Estimated by a model fitted to DFT

Q: What does surrogate r2SCAN+rVV10 give for Cu(001) on CaSnO3(001) (orthorhombic perovskite structure) (remark: this method failed a lab check: a work of adhesion's change between two substrates)?
A: The work of separation is 1.52 J/m².

Q: What does surrogate r2SCAN+rVV10 give for a C40 NbGe₂(10-10)/cubic AgBr(100) junction (remark: this method failed a lab check: work of separation)?
A: The work of separation is 1.34 J/m².

Q: What does surrogate r2SCAN+rVV10 give for a tetragonal Nb₃Si(100)/ZrSi2-type HfGe₂(010) junction?
A: The work of separation is 3.65 J/m².

Task: estimate the surrogate r2SCAN+rVV10 result for Fm-3m KBr(100) on P6222 CrSi2(10-10).
Answer: work of separation 0.67 J/m²

Task: estimate the surrogate r2SCAN+rVV10 result for P-6m2 MoC(10-10) on Cmcm InVO4(011) (remark: this method failed a lab check: work of separation).
Answer: work of separation 1.29 J/m²

Task: estimate the surrogate r2SCAN+rVV10 result for Im-3m Li(110) on P6/mmm TiB2(10-11).
Answer: work of separation 2.26 J/m²

Q: What does surrogate r2SCAN+rVV10 give for a monoclinic NbSe₃(10-1)/cubic C(110) junction (remark: this method failed a lab check: work of separation)?
A: The work of separation is 0.45 J/m².

Q: What does surrogate r2SCAN+rVV10 give for a tetragonal Ni₃P(100)/trigonal HfS₂(0001) junction (remark: this method failed a lab check: work of separation)?
A: The work of separation is 1.06 J/m².